Properties predicted by machine learning for known or invented materials

When MnRhSnO6 (P42nm, no. 102) is calculated with ML-r²SCAN+U, the Poisson ratio is 0.311.
When Na2NiSi4O10 (P-1, no. 2) is calculated with ML-r²SCAN+U, the Poisson ratio is 0.228.
We ran ML-r²SCAN+rVV10 on CuBrO3 (P-3, no. 147) and found that its Poisson ratio is 0.276.
We ran ML-r²SCAN+rVV10 on Cr2H3KN8O2 (P-1, no. 2) and found that its Poisson ratio is 0.297.
When Mg3Ti2Ga3 (P63/mcm) is calculated with ML-DFT (r2SCAN), the Poisson ratio is 0.229.
We ran ML-DFT (r2SCAN) on RaCa5Zn6 (Cmmm, no. 65) and found that its Poisson ratio is 0.237.
When Sn2MoO6 (P42/mnm, no. 136) is calculated with ML-r²SCAN+U, the Poisson ratio is 0.316.
We ran ML-DFT (r2SCAN) on Si2HfNbN (P4/mmm, no. 123) and found that its Poisson ratio is 0.265.
We ran ML-r²SCAN+rVV10 on ScNi6As4 (P-6m2, no. 187) and found that its Poisson ratio is 0.359.
When Cs2AgMg(SGeN)5 (Pmn21, no. 31) is calculated with ML-DFT (r2SCAN), the Poisson ratio is 0.274.
When CeY5Nb2S8 (Immm) is calculated with ML-DFT (r2SCAN), the Poisson ratio is 0.280.
When Ba2CaBe2Bi3O12 (Im-3m, no. 229) is calculated with ML-DFT (r2SCAN), the Poisson ratio is 0.261.